# Approximate values from a learned model for known or invented materials

With ML-r2SCAN meta-GGA, we obtain for amorphous Ge$_9$As$_{48}$Sb$_{43}$ (remark: a learned potential made the glass) a DC dielectric constant of 30.
Calculations on amorphous (La$_2$O$_3$)$_{0.462}$(Al$_2$O$_3$)$_{0.425}$(SiO$_2$)$_{0.113}$ with ML-r2SCAN meta-GGA (remark: a learned potential made the glass) yield a DC dielectric constant of 16.
Calculations on amorphous (SiO$_2$)$_{0.57}$(HfO$_2$)$_{0.43}$ with ML-r2SCAN meta-GGA (remark: a learned potential made the glass) yield a DC dielectric constant of 8.
Calculations on amorphous (SiO$_2$)$_{0.82}$(GeO$_2$)$_{0.18}$ with ML-r2SCAN meta-GGA (remark: a learned potential made the glass) yield a DC dielectric constant of 4.1.
With ML-r2SCAN meta-GGA, we obtain for amorphous Zn$_{0.86}$Ti$_{0.14}$O$_{0.916}$N$_{0.149}$ (remark: a learned potential made the glass) a DC dielectric constant of 15.
Calculations on amorphous (WO$_3$)$_{0.73}$(GeO$_2$)$_{0.27}$ with ML-r2SCAN meta-GGA (remark: a learned potential made the glass) yield a DC dielectric constant of 9.
With ML-r2SCAN meta-GGA, we obtain for amorphous Si$_{0.76}$La$_{0.24}$O$_{1.586}$N$_{0.196}$ (remark: a learned potential made the glass) a DC dielectric constant of 9.
Calculations on amorphous Y3Se97 with ML-r2SCAN meta-GGA (remark: a learned potential made the glass) yield a DC dielectric constant of 9.
Calculations on amorphous Al58Sr42 oxynitride with 44% N with ML-r2SCAN meta-GGA (remark: a learned potential made the glass) yield a DC dielectric constant of 12.
Calculations on amorphous (SiO$_2$)$_{0.883}$(Y$_2$O$_3$)$_{0.067}$(P$_2$O$_5$)$_{0.05}$ with ML-r2SCAN meta-GGA (remark: a learned potential made the glass) yield a DC dielectric constant of 5.0.
With ML-r2SCAN meta-GGA, we obtain for amorphous Al$_{0.45}$Zr$_{0.3}$Si$_{0.25}$O$_{1.497}$N$_{0.185}$ (remark: a learned potential made the glass) a DC dielectric constant of 11.
Calculations on amorphous B$_{0.7}$La$_{0.23}$Ti$_{0.07}$O$_{1.06}$N$_{0.317}$ with ML-r2SCAN meta-GGA (remark: a learned potential made the glass) yield a DC dielectric constant of 11.
Calculations on amorphous (Al$_2$O$_3$)$_{0.299}$(SiO$_2$)$_{0.468}$(MgO)$_{0.234}$ with ML-r2SCAN meta-GGA (remark: a learned potential made the glass) yield a DC dielectric constant of 6.8.
With ML-r2SCAN meta-GGA, we obtain for amorphous Hf$_{0.77}$La$_{0.13}$Lu$_{0.1}$O$_{0.754}$N$_{0.754}$ (remark: a learned potential made the glass) a DC dielectric constant of 24.
With ML-r2SCAN meta-GGA, we obtain for amorphous Hf$_6$As$_{28}$Te$_{66}$ (remark: a learned potential made the glass) a DC dielectric constant of 27.
Calculations on amorphous (SiO$_2$)$_{0.773}$(Nb$_2$O$_5$)$_{0.227}$ with ML-r2SCAN meta-GGA (remark: a learned potential made the glass) yield a DC dielectric constant of 7.4.
Calculations on amorphous Ta55Ti26Se19 oxide with ML-r2SCAN meta-GGA (remark: a learned potential made the glass) yield a DC dielectric constant of 19.
With ML-r2SCAN meta-GGA, we obtain for amorphous (ZrO$_2$)$_{0.506}$(Bi$_2$O$_3$)$_{0.235}$(TiO$_2$)$_{0.259}$ (remark: a learned potential made the glass) a DC dielectric constant of 26.
With ML-r2SCAN meta-GGA, we obtain for amorphous Si$_{20}$Te$_{61}$Se$_{19}$ (remark: a learned potential made the glass) a DC dielectric constant of 15.
With ML-r2SCAN meta-GGA, we obtain for amorphous Hf41Al23Zr21Ta15 oxide (remark: a learned potential made the glass) a DC dielectric constant of 18.
Calculations on amorphous (HfO$_2$)$_{0.537}$(La$_2$O$_3$)$_{0.22}$(SiO$_2$)$_{0.244}$ with ML-r2SCAN meta-GGA (remark: a learned potential made the glass) yield a DC dielectric constant of 18.
With ML-r2SCAN meta-GGA, we obtain for amorphous (ZrO$_2$)$_{0.436}$(Y$_2$O$_3$)$_{0.212}$(SiO$_2$)$_{0.352}$ (remark: a learned potential made the glass) a DC dielectric constant of 15.
Calculations on amorphous (Al$_2$O$_3$)$_{0.6}$(TiO$_2$)$_{0.224}$(SrO)$_{0.176}$ with ML-r2SCAN meta-GGA (remark: a learned potential made the glass) yield a DC dielectric constant of 11.
With ML-r2SCAN meta-GGA, we obtain for amorphous B53Zr47 oxynitride with 36% N (remark: a learned potential made the glass) a DC dielectric constant of 15.